According to ML-r²SCAN, a crystalline YC/amorphous HfO2 gate stack, with 4.5 interfacial O atoms per nm² (remark: a learned potential made the glass) has an unrelaxed W_sep of 3.44 J m-2. At the ML-r²SCAN level, a largely disordered BeHf/amorphous HfSiO4 gate stack (remark: a learned potential made the glass) shows an unrelaxed W_sep of 3.33 J m-2. At the ML-r²SCAN level, a Ba3Si/amorphous HfSiO4 gate stack (remark: a learned potential made the glass) shows an unrelaxed W_sep of 2.43 J m-2. At the ML-r²SCAN level, a V3Y/amorphous Al2O3 gate stack (remark: a learned potential made the glass) shows an unrelaxed W_sep of 3.27 J m-2. At the ML-r²SCAN level, a largely disordered CrHf/amorphous HfO2 gate stack, with 7 interfacial O atoms per nm² (remark: a learned potential made the glass) shows an unrelaxed W_sep of 3.48 J m-2. According to ML-r²SCAN, a Re3Mn/amorphous ZrO2 gate stack (remark: a learned potential made the glass) has an unrelaxed W_sep of 2.99 J m-2. At the ML-r²SCAN level, a BeHf/amorphous Al2O3 gate stack (remark: a learned potential made the glass) shows an unrelaxed W_sep of 3.58 J m-2. At the ML-r²SCAN level, a Cu3W/amorphous HfO2 gate stack (remark: a learned potential made the glass) shows an unrelaxed W_sep of 1.42 J m-2. At the ML-r²SCAN level, Be3Zr on amorphous HfO2 with 2 O/nm² between them (remark: a learned potential made the glass) shows an unrelaxed W_sep of 3.63 J m-2. At the ML-r²SCAN level, crystalline HfMoC2 on amorphous HfO2 with 7 O/nm² between them (remark: a learned potential made the glass) shows an unrelaxed W_sep of 3.08 J m-2. According to ML-r²SCAN, a Ru3Nb/amorphous ZrO2 gate stack (remark: a learned potential made the glass) has an unrelaxed W_sep of 2.59 J m-2. According to ML-r²SCAN, a Ta3Be/amorphous HfO2 gate stack, with 4.5 interfacial O atoms per nm² (remark: a learned potential made the glass) has an unrelaxed W_sep of 3.33 J m-2.